Rough figures, taken from calculations and perturbed at random

formula, space group, case, method, result
CdTe (cadmium telluride), F-43m, "vacancy-mediated As diffusion on the Te sublattice, zinc-blende, +1 charge state", approximate r2SCAN, 3D migration barrier 1.42 eV
La2O3 (lanthana), P-3m1, "interstitial S diffusion, hexagonal, +2 charge state", approximate r2SCAN, ΔEm for migration in the (0 0 1) plane 1.13 eV